Properties predicted by machine learning:

We ran ML-r2SCAN meta-GGA on La3ScNi4N12 [No. 8] and found that its K_0 is 106 GPa.

We ran ML-r2SCAN+rVV10 on two-layer AcAgP2Se6 (remark: this method failed a lab check) and found that its work of separation W_sep is 0.264 J/m².

When ZnTaO3F [P-1] is calculated with ML-r2SCAN meta-GGA, the hole effective mass m_h* is 4.0 m0.

When Mg2CdSe3 [Fdd2] is calculated with ML-r2SCAN+rVV10 (remark: without LO-TO splitting), the highest Γ-point phonon frequency is 309 1/cm.

We ran ML-r2SCAN+rVV10 with HSE06 band edges on a Cu(001)/Al2SiO5(001) stack and found that its n-type SBH is 3.48 eV.

When Rb3Ba9Li7Dy7PaTe27 [Cmcm] is calculated with ML-r2SCAN+rVV10, quasi-harmonic to first order, the average linear CTE at room temperature (r2SCAN) is 15.9 ppm/°C.

When Y4ZnI5 [C2/m] is calculated with ML-r2SCAN+rVV10, the formation energy is -1.23 eV per atom.

When a-S60Se26Si14 is calculated with ML-r2SCAN+D3 (remark: a learned potential made the glass), the per-atom formation energy is -0.17 eV per atom.

When a (011)-oriented surface of C14H19NO3 [No. 4] (from the bulk band edges) is calculated with ML-r2SCAN meta-GGA, the IP is 5.50 eV.

When a neutral Ti-site vacancy in trititanium tetranitride (Ti3N4) [No. 220] (Ti-rich regime) is calculated with ML-r2SCAN meta-GGA, the E_f is 6.72 eV.

We ran ML-r2SCAN meta-GGA on Pt3Sb on amorphous ZrO2 with 4.5 O/nm² between them (remark: a learned potential made the glass; this method failed a lab check) and found that its effective workfunction Φ_eff is 5.54 eV.

When C on Sb's site in ThRhSb [F-43m] is calculated with ML-HSE06 hybrid DFT (remark: further charges may be stable), the E(-1/0) - E_VBM is 0.18 eV.

When β-Al0.25In0.25Ga1.5O3/β-Al1.25In0.5Ga0.25O3 on β-Al0.25Ga1.75O3(010) is calculated with an ML model of a dielectric-dependent hybrid with spin–orbit coupling (remark: this method failed a lab check), the CBM of the second layer relative to the first layer is 0.39 eV.

When Ba2AgSi3 [No. 12] is calculated with ML-r2SCAN meta-GGA, the formation energy is -0.47 eV per atom.

When a-As22Ge32S46 is calculated with an ML model of a learned potential, the density is 3.46 g/cm³.

When a (010)-oriented surface of Zr4Se [No. 64] is calculated with ML-r2SCAN meta-GGA, the surface formation energy is 1.33 J/m².